Task: estimate the ML-r2SCAN+rVV10 result for melt-quenched amorphous Te0.54Se0.23Co0.15Sb0.08 (remark: a learned potential made the glass).
Answer: mass density 5.60 g/cc

Q: What does ML-r2SCAN+rVV10 give for F-43m LiZnN(110) on P2/c InTaO4(110), fit 2 (remark: this method failed a lab check)?
A: The work of separation is 1.99 J m⁻².

Task: estimate the ML-r2SCAN+D3 result for amorphous Si24S65Te11 (remark: a learned potential made the glass).
Answer: ΔEf -0.42 eV/atom

Q: What does ML-DFT-r2SCAN give for the (1 1 -3) face of Mo8Al2Sn (C2/m)?
A: The surface energy per unit area is 2.43 J m⁻².

Q: What does ML-DFT-r2SCAN give for the a-SiO2/a-HfO2 interface with Ho–Tl oxide interlayer (cation ratio 75:25) (remark: a learned potential made the glass; this method failed a lab check; the HfO2 is largely crystalline)?
A: The ΔVT is -0.557 V.

Task: estimate the ML model of a dielectric-dependent hybrid + SOC result for PbZrO3/BiInO3 on CaZrO3(001) (remark: this method failed a lab check).
Answer: valence-band edge of PbZrO3 above that of BiInO3 0.05 eV

Q: What does ML-r2SCAN+rVV10 with HSE06 band edges give for an As self-interstitial in GaAs (P63mc) (remark: further charges may be stable)?
A: The (0/+) thermodynamic transition level above the valence band edge is 0.47 eV.

Q: What does ML-DFT-HSE06 give for melt-quenched amorphous As0.44Ge0.28Te0.28 (remark: a learned potential made the glass)?
A: The estimated energy gap excluding band tails is 1.41 eV.